Estimates only: a machine-learned model predicted what each named method would give, and no value below is a calculation or measurement. Some random noise has been added.

For the Pt interstitial at the interface of Si(110) with an overlayer of Sr5Ge3 (remark: an idealized interface), the ML-predicted r2SCAN dopant segregation energy is -2.80 eV.
For reference, the ML-predicted r2SCAN best-site segregation energy (interface minus semiconductor interior) for one Sc atom in an interstitial position at an interface site in the La/Ge(111) stack (remark: an idealized interface) is about -3.83 eV.
When substitutional Al on the Si site at the interface of Si(001) with an overlayer of ZrRh3 (remark: an idealized interface) is treated with ML-predicted r2SCAN, the interface segregation energy is -2.00 eV.
The ML-predicted r2SCAN result for the segregation energy (best interface site versus semiconductor bulk, negative values favour pile-up) of the Ti interstitial at an interface site in the Cr3Si/SiGe(110) stack (remark: an idealized interface) is -2.7 eV.
ML-predicted r2SCAN | the P_Si substitutional defect at an interface site in the Fe3Si (D03)/Si(111) stack (remark: an idealized interface) | segregation energy per dopant atom | -0.6 eV
